compound; theory; valence band discontinuity ΔEv (positive if higher in the film) [eV]
YAlO3(001) [Pnma] deposited on Ca4P2O(110) [I4/mmm]; ML-r²SCAN+rVV10 with HSE06 band edges; -3.8
IrAs3(100) [Im-3] deposited on PbBi2S4(001) [Pnma]; ML-r²SCAN+rVV10 with HSE06 band edges; 1.6
Ca2Ta2O7(110) [Fd-3m] deposited on KF(100) [Fm-3m]; ML-r²SCAN+rVV10 with HSE06 band edges; 3.3
Sr2Si(001) [Pnma] deposited on SrZrN2(10-14) [R-3m]; ML-r²SCAN+rVV10 with HSE06 band edges; 1.1